Neural-network predictions for real and hypothetical materials.

ML-DFT-r2SCAN run on ordered Ca0.5Ba0.5Ag [Fm-3m, No. 225] finished: electrical resistivity at 300 K = 23 uOhm cm
ML-r2SCAN+rVV10 with HSE06 band edges run on SnS [Pnma], P on S's site (remark: further charges may be stable) finished: ε(0/-) − Ev = 0.0 eV
ML-r2SCAN+rVV10 run on Sr9La3Pt2Rh2 [P-62m] finished: E_f = -0.4 eV atom⁻¹
ML-HSE06+SOC run on InAs/In0.5625Ga0.4375As0.0625P0.9375 interface (substrate: GaAs(001)) (remark: this method failed a lab check) finished: conduction band offset of In0.5625Ga0.4375As0.0625P0.9375 with respect to InAs = 0.7 eV
ML-DFT-PBEsol run on Mn12CrC2N3 [R-3] finished: E_f = -0.2 eV atom⁻¹
ML-DFT-r2SCAN run on Ir [Fm-3m], dilute Bi solute finished: heat of solution ΔH_sol from the pure element = 3.0 eV
ML-DFT-HSE06 run on ZrCa3Si2O9 [P2_1/c, No. 14], substitutional Nb on the Zr site (remark: further charges may be stable) finished: ε(0/-) − Ev = 5.1 eV
ML-DFT-r2SCAN run on Ca9Cd2CoZr12O36 [P1], (1-32) surface, from the bulk band edges finished: ionization energy = 5.4 eV
ML-revTPSS run on Pt3Mg2Si [R-3m, No. 166] finished: E_f = -0.8 eV atom⁻¹
ML-DFT-r2SCAN run on Zr3Sc2C2O4 [P-3m1, No. 164], (0001) surface finished: electron work function = 3.8 eV
an ML model of a dielectric-dependent hybrid+SOC run on PbSnO3/La0.5Y0.5Ga0.5Sc0.5O3 on Ba0.5Pb0.5ZrO3(001) (remark: this method failed a lab check) finished: conduction band offset of La0.5Y0.5Ga0.5Sc0.5O3 with respect to PbSnO3 = 2.6 eV
ML-r2SCAN with HSE06 band edges run on LaB6 on a H-terminated diamond(110) substrate (remark: this method failed a lab check) finished: n-type Schottky barrier = 4.5 eV